Estimates from a network trained on simulations for real and hypothetical materials.

* SrZrO₃/PbZrₓTi₁₋ₓO₃ (x = 0.25) heterojunction (substrate: Sr₀.₅Pb₀.₅ZrO₃(001)): an ML model of a dielectric-dependent hybrid with spin–orbit coupling (remark: this method failed a lab check) E_v(SrZrO₃) - E_v(PbZr₀.₂₅Ti₀.₇₅O₃) -1.39 eV
* K0.5Na0.5TaO3/BaSnO3 on AgNbO3(001): an ML model of a dielectric-dependent hybrid with spin–orbit coupling (remark: this method failed a lab check) E_v(K₀.₅Na₀.₅TaO₃) - E_v(BaSnO₃) 0.28 eV
* KNbO3/K0.5Ag0.5NbO3 on SrZr0.25Ti0.75O3(001): an ML model of a dielectric-dependent hybrid with spin–orbit coupling (remark: this method failed a lab check) E_v(KNbO₃) - E_v(K₀.₅Ag₀.₅NbO₃) -0.37 eV
* SrHfₓSn₁₋ₓO₃ (x = 0.75)/BaZrO₃ heterojunction (substrate: PbHfO₃(001)): an ML model of a dielectric-dependent hybrid with spin–orbit coupling (remark: this method failed a lab check) E_v(SrHf₀.₇₅Sn₀.₂₅O₃) - E_v(BaZrO₃) -0.19 eV
* PbSnO₃/BiGaO₃ heterojunction (substrate: KTaO₃(001)): an ML model of a dielectric-dependent hybrid with spin–orbit coupling (remark: this method failed a lab check) E_v(PbSnO₃) - E_v(BiGaO₃) -0.36 eV
* SrₓCa₁₋ₓTiO₃ (x = 0.5)/LaGaO₃ heterojunction (substrate: YScO₃(001)): an ML model of a dielectric-dependent hybrid with spin–orbit coupling (remark: this method failed a lab check) E_v(Sr₀.₅Ca₀.₅TiO₃) - E_v(LaGaO₃) 0.28 eV
* Sr₀.₅Pb₀.₅Zr₀.₇₅Ti₀.₂₅O₃/KTaO₃ heterojunction (substrate: SrTiO₃(001)): an ML model of a dielectric-dependent hybrid with spin–orbit coupling (remark: this method failed a lab check) E_v(Sr₀.₅Pb₀.₅Zr₀.₇₅Ti₀.₂₅O₃) - E_v(KTaO₃) 1.28 eV
* β-Al₀.₂₅In₀.₂₅Ga₁.₅O₃/β-AlGaO₃ heterojunction (substrate: β-Al₁.₂₅In₀.₂₅Ga₀.₅O₃(−201)): an ML model of a dielectric-dependent hybrid with spin–orbit coupling (remark: this method failed a lab check) E_v(β-Al₀.₂₅In₀.₂₅Ga₁.₅O₃) - E_v(β-AlGaO₃) 0.35 eV
* β-(AlₓGa₁₋ₓ)₂O₃ (x = 0.375)/β-AlGaO₃ heterojunction (substrate: β-In₁.₅Lu₀.₅O₃(001)): an ML model of a dielectric-dependent hybrid with spin–orbit coupling (remark: this method failed a lab check) E_v(β-Al₀.₇₅Ga₁.₂₅O₃) - E_v(β-AlGaO₃) 0.10 eV
* Ba₀.₅Sr₀.₅Hf₀.₂₅Sn₀.₇₅O₃/CaSnO₃ heterojunction (substrate: SrZr₀.₂₅Ti₀.₇₅O₃(001)): an ML model of a dielectric-dependent hybrid with spin–orbit coupling (remark: this method failed a lab check) E_v(Ba₀.₅Sr₀.₅Hf₀.₂₅Sn₀.₇₅O₃) - E_v(CaSnO₃) 0.12 eV
* β-(AlₓIn₁₋ₓ)₂O₃ (x = 0.75)/β-AlGaO₃ heterojunction (substrate: β-AlIn₀.₅Ga₀.₅O₃(010)): an ML model of a dielectric-dependent hybrid with spin–orbit coupling (remark: this method failed a lab check) E_v(β-Al₁.₅In₀.₅O₃) - E_v(β-AlGaO₃) -0.26 eV
* LaScO3/PbSnO3 on Ba0.5Sr0.5Sn0.5Ge0.5O3(001): an ML model of a dielectric-dependent hybrid with spin–orbit coupling (remark: this method failed a lab check) E_v(LaScO₃) - E_v(PbSnO₃) -0.49 eV